Surrogate-model predictions

- ferroelectric orthorhombic HfO2, Mg_Hf–Lu_Hf: ML-DFT-HSE06 E_b for neutral defects (positive = bound) 1.04 eV
- GaN (gallium nitride), F_i–Cu_i: ML-estimated DFT-HSE06 E_b for (Cu_i–F_i)^+ from Cu_i^+ + F_i^0 (positive = bound) 1.19 eV
- Si, K_i–Pt_Si: ML-DFT-HSE06 E_b for (Pt_Si–K_i)^- from Pt_Si^- + K_i^+ + e⁻ (positive = bound) 0.81 eV
- alpha-Al2O3, pair made of interstitial vanadium and interstitial Be: ML-estimated DFT-HSE06 E_b for neutral defects (positive = bound) 1.3 eV